# Approximate values from a learned model for materials that may not exist (not simulated directly)

* BeO_x-inserted amorphous SiO₂/HfO₂: ML-r²SCAN (remark: a learned potential made the glass; this method failed a lab check; the HfO2 is largely crystalline) threshold shift 0.054 V
* amorphous SiO2/HfO2 with an oxide layer of 75% Dy and 25% Yb: ML-r²SCAN (remark: a learned potential made the glass; this method failed a lab check; the HfO2 is largely crystalline) threshold shift -0.368 V
* amorphous SiO2/HfO2 with an oxide layer of 75% Th and 25% Sr: ML-r²SCAN (remark: a learned potential made the glass; this method failed a lab check; the HfO2 is largely crystalline) threshold shift -0.614 V
* amorphous SiO₂/HfO₂ with a mixed-oxide dipole layer (75% Cs, 25% Pm): ML-r²SCAN (remark: a learned potential made the glass; this method failed a lab check; the HfO2 is largely crystalline) threshold shift -1.821 V